Estimates, from a fitted model

Columns: ML-estimated elastic constant C12 [GPa]; ML-estimated melting temperature [K]; ML-estimated compression modulus [gigapascals]; ML-estimated thermal conductivity κ [W/(m K)]; ML-estimated heat of formation [eV/atom]
Tm2Al17 = 47 1166 80 39 -0.21
BaZnSbF7 = 26 879 38 0.9 -2.99
As0.15Sb0.85 = 27 798 41 9 -0.03
Be13Se = 24 1882 120 44 -0.14
ordered K0.5Rb0.5Br = 6.0 922 14 2.1 -2.03
MgP2 = 38 1277 51 7.2 -0.53
PrB2 (space group P6/mmm) = 53 2183 140 29 -0.56
Cr5Sb3 (space group I4/mcm) = 44 1363 90 4.2 -0.07
VZn2 = 64 1353 120 16 -0.10
Fe0.68Co0.32 = 140 1725 170 110 -0.08
KNi3 = 52 1159 71 20 0.08
LiRe2NiIO11 = 37 969 50 1.5 -1.46
NiGa3 = 58 802 100 32 -0.31
ordered Sr0.25Ba0.75F2 = 39 1552 59 3.1 -4.19
GdAgF4 = 64 1138 80 1.4 -3.27
ordered AuAl0.5Ga0.5 = 100 915 120 41 -0.31
ErAsO4 = 47 1948 140 9 -2.72
FePS4 = 25 997 31 3.6 -0.43
Ru3C (space group Fm-3m) = 220 1956 310 22 0.07
Pt0.3Co0.7 = 170 1700 210 72 -0.10
Ta0.91V0.09 = 150 2873 200 32 -0.01
Rb2Sr2Ge4O11 = 38 1412 61 2.0 -2.36